Estimated by a model fitted to DFT

We ran ML-predicted r2SCAN+rVV10 on the cubic ErMg(110)/cubic ErAs(100) interface and found that its W<sub>sep</sub> is 1.79 J m⁻².
When Ce(001) on top of MoB<sub>2</sub>(10−14) (rhombohedral MoB<sub>2</sub> structure) is calculated with ML-predicted r2SCAN+rVV10 (remark: this method has passed no lab check, and failed one on pairs that react), the W<sub>sep</sub> is 3.44 J m⁻².
When the cubic Co<sub>2</sub>MnGe(110)/hexagonal MoP(10-10) interface is calculated with ML-predicted r2SCAN+rVV10, the W<sub>sep</sub> is 3.39 J m⁻².
We ran ML-predicted r2SCAN+rVV10 on the cubic PrHg(111)/cubic Al(110) interface and found that its W<sub>sep</sub> is 2.06 J m⁻².